Approximate values from a learned model for materials that may not exist

According to ML-r2SCAN, the K–GaAs(100) interface has an interface energy per unit area of -0.3 J/m^2.
According to ML-r2SCAN, TaS2 on AlGaN2(000-1) has an interface energy per unit area of 1.0 J/m^2.
At the ML-r2SCAN level, YGa on GaN(10-10) shows an interface energy per unit area of 0.6 J/m^2.
At the ML-r2SCAN level, YCu2 on GaN(0001) shows an interface energy per unit area of 0.3 J/m^2.